# Estimates from a network trained on simulations (not simulated directly)

Within ML-r2SCAN, monoclinic RhPd3Ge4 (rhodium palladium germanide) in Pm is found to have a plasma frequency ωp of 4.0 eV.

A substitutional sulfur impurity at the arsenic site in monoclinic LaAs2 (lanthanum diarsenide) in P2_1/c was studied in ML-r²SCAN+rVV10 with HSE06 band edges (remark: further charges may be stable), where its E(0/+1) - E_VBM equals 0.2 eV.

amorphous Fe85B15 oxide was studied in ML-r²SCAN with HSE06's shift (remark: a learned potential made the glass; this method failed a lab check), where its predicted optical band gap Eg from the Tauc plot equals 3.9 eV.

Within ML-r²SCAN+rVV10, the (12-31) surface of DyGa3Te2 in P6/m is found to have a work function Φ of 4.1 eV.